Surrogate-model predictions

hexagonal BN, chlorine–nickel defect pair (Cl_i–Ni_i) by ML-HSE06 => E_bind for neutral pair from neutral constituents (isolated defects minus complex) 1.31 eV
tetragonal rutile SnO$_2$, Re-for-Sn substitution adjacent to a Sb-for-Sn substitution by ML-predicted HSE06 => E_bind for (Re_Sn-Sb_Sn) (q = +1) formed from Re_Sn (q = +1) + Sb_Sn (q = +1) + e⁻ (isolated defects minus complex) -0.27 eV
zinc-blende InP (F-43m), vacancy of P next to interstitial O by ML-HSE06 => E_bind for (V_P-O_i) (q = -1) formed from V_P (q = -1) + O_i (q = 0) (isolated defects minus complex) 1.01 eV
3C-SiC (F-43m), vacancy of C next to interstitial Cr by ML-predicted HSE06 => E_bind for (V_C-Cr_i) (q = +2) formed from V_C (q = +1) + Cr_i (q = +1) (isolated defects minus complex) 2.18 eV
diamond cubic Si, cobalt–potassium defect pair (Co_i–K_i) by ML-predicted HSE06 => E_bind for (Co_i-K_i) (q = 0) formed from Co_i (q = 0) + K_i (q = +1) + e⁻ (isolated defects minus complex) 0.2 eV
α-Al2O3, tin–tin defect pair (Sn_Al–Sn_Al) by ML-predicted HSE06 => E_bind for neutral pair from neutral constituents (isolated defects minus complex) 1.2 eV
beta-Si3N4 (P63/m), Ge on Si's site next to K on Si's site by estimated HSE06 => E_bind for Fermi energy at mid-gap (isolated defects minus complex) 0.01 eV
monoclinic O2Zr, phosphorus–strontium defect pair (P_O–Sr_Zr) by ML-estimated HSE06 => E_bind for neutral pair from neutral constituents (isolated defects minus complex) 4.08 eV
bixbyite In2O3 (Ia-3), calcium–lithium defect pair (Ca_In–Li_In) by ML-HSE06 => E_bind for (Ca_In-Li_In) (q = -1) formed from Ca_In (q = -1) + Li_In (q = 0) (isolated defects minus complex) 0.73 eV
N2OSi2 (Cmc21), fluorine–cobalt defect pair (F_N–Co_i) by surrogate HSE06 => E_bind for (F_N-Co_i) (q = -2) formed from F_N (q = -2) + Co_i (q = 0) (isolated defects minus complex) 1.72 eV
zinc-blende GaSb (F-43m), beryllium–manganese defect pair (Be_i–Mn_i) by estimated HSE06 => E_bind for neutral pair from neutral constituents (isolated defects minus complex) 0.66 eV
zinc-blende GaAs (F-43m), F on As's site next to interstitial Li by ML-HSE06 => E_bind for (F_As-Li_i) (q = -1) formed from F_As (q = -2) + Li_i (q = +1) (isolated defects minus complex) 1.35 eV